Surrogate-model predictions

We ran surrogate r2SCAN+rVV10 on Co(100) [Fm-3m] on a V3Si(100) [Pm-3n] substrate and found that its W_sep is 4.57 J m-2.

When FeRh(100) [Pm-3m] on a Cu2WS4(001) [I-42m] substrate is calculated with surrogate r2SCAN+rVV10 (remark: this method failed a lab check: work of separation), the W_sep is 1.74 J m-2.

When C2/c GdNbO4(010) on R-3m RbDyS2(11-20) is calculated with surrogate r2SCAN+rVV10, the W_sep is 0.67 J m-2.

When LaRu2(100) [Fd-3m] on a Nb3Au(100) [Pm-3n] substrate is calculated with surrogate r2SCAN+rVV10, the W_sep is 4.61 J m-2.

We ran surrogate r2SCAN+rVV10 on LiZn(111) [Fd-3m] on a Ni2Ge(101) [Pnma] substrate and found that its W_sep is 2.01 J m-2.

When TiGe2(111) [Fddd] on a Cr5B3(112) [I4/mcm] substrate is calculated with surrogate r2SCAN+rVV10, the W_sep is 4.09 J m-2.

When CoAl2O4(100) [Fd-3m] on a SrHfO3(010) [Pnma] substrate is calculated with surrogate r2SCAN+rVV10, the W_sep is 2.37 J m-2.

When Al(001) on MgCO3(10−14) (calcite structure) is calculated with surrogate r2SCAN+rVV10 (remark: this method failed a lab check: a work of adhesion's change between two substrates), the W_sep is 0.34 J m-2.

When Be(0001) [P63/mmc] on a Pd3Sn(110) [Pm-3m] substrate is calculated with surrogate r2SCAN+rVV10, the W_sep is 3.58 J m-2.

When CuGaTe2(110) [I-42d] on a Sc2Te3(001) [Fddd] substrate is calculated with surrogate r2SCAN+rVV10, the W_sep is 0.92 J m-2.

When LuS(100) [Fm-3m] on a CaF2(110) [Fm-3m] substrate is calculated with surrogate r2SCAN+rVV10 (remark: this method failed a lab check: work of separation), the W_sep is 1.18 J m-2.

When Sn(110) [I41/amd] on an YSi(001) [Cmcm] substrate is calculated with surrogate r2SCAN+rVV10, the W_sep is 1.65 J m-2.

We ran surrogate r2SCAN+rVV10 on Mg(10-11) [P63/mmc] on a Pt(111) [Fm-3m] substrate and found that its W_sep is 3.87 J m-2.

When SrIn2O4(001) [Pnma] on an AgCl(110) [Fm-3m] substrate is calculated with surrogate r2SCAN+rVV10, the W_sep is 1.09 J m-2.

When P42/mnm V8N(100) on Im-3m Nb(100) is calculated with surrogate r2SCAN+rVV10, the W_sep is 4.48 J m-2.

When Ba2SnO4(001) [I4/mmm] on a SiSe2(010) [Ibam] substrate is calculated with surrogate r2SCAN+rVV10, the W_sep is 0.25 J m-2.

When Fm-3m KCl(100) on I41/amd TbVO4(110) is calculated with surrogate r2SCAN+rVV10, the W_sep is 0.38 J m-2.

We ran surrogate r2SCAN+rVV10 on TiAl(110) [P4/mmm] on a LaOBr(001) [P4/nmm] substrate (remark: this method failed a lab check: work of separation) and found that its W_sep is 0.7 J m-2.

When NbAu2(10-10) [P6/mmm] on a Te(10-10) [P3121] substrate is calculated with surrogate r2SCAN+rVV10 (remark: this method failed a lab check: work of separation), the W_sep is 2.81 J m-2.

When Li2CN2(101) [I4/mmm] on a RbSmO2(0001) [R-3m] substrate is calculated with surrogate r2SCAN+rVV10, the W_sep is 0.14 J m-2.

We ran surrogate r2SCAN+rVV10 on BaHBr(001) [P4/nmm] on a GaO2H(100) [Pnma] substrate and found that its W_sep is 0.58 J m-2.

We ran surrogate r2SCAN+rVV10 on Si(111) [Fd-3m] on an Al4CO4(110) [Cmc21] substrate and found that its W_sep is 1.26 J m-2.

When LaPO4(010) covered by Ca(001) is calculated with surrogate r2SCAN+rVV10 (remark: this method failed a lab check: a work of adhesion's change between two substrates), the W_sep is 0.74 J m-2.

We ran surrogate r2SCAN+rVV10 on CaAgAs(0001) [P-62m] on a Ba2PbO4(112) [I4/mmm] substrate and found that its W_sep is 1.58 J m-2.

We ran surrogate r2SCAN+rVV10 on PtCoO2(0001) [R-3m] on a Bi4Se3(0001) [R-3m] substrate and found that its W_sep is 2.82 J m-2.

When Au(111) [Fm-3m] on a BaI2(001) [Pnma] substrate is calculated with surrogate r2SCAN+rVV10 (remark: this method failed a lab check: work of separation), the W_sep is 0.54 J m-2.

When P6/mmm ZrB2(10-11) on C2/c Lu2SiO5(20-1) is calculated with surrogate r2SCAN+rVV10 (remark: this method failed a lab check: work of separation), the W_sep is 1.39 J m-2.

We ran surrogate r2SCAN+rVV10 on WSe2(0001) [P63/mmc] on a KAgO(101) [I4/mmm] substrate and found that its W_sep is 0.25 J m-2.

We ran surrogate r2SCAN+rVV10 on Pm-3m CoGa(110) on Fm-3m Rb2Te(110) (remark: this method failed a lab check: work of separation) and found that its W_sep is 0.59 J m-2.

We ran surrogate r2SCAN+rVV10 on I-42d CuBS2(101) on Pa-3 MgTe2(100) and found that its W_sep is 0.69 J m-2.

We ran surrogate r2SCAN+rVV10 on C2/m Ni3Sn4(100) on Fm-3m CaSe(100) (remark: this method failed a lab check: work of separation) and found that its W_sep is 1.21 J m-2.

We ran surrogate r2SCAN+rVV10 on NbSe2(0001) [P63/mmc] on a LaRh2(111) [Fd-3m] substrate and found that its W_sep is 2.02 J m-2.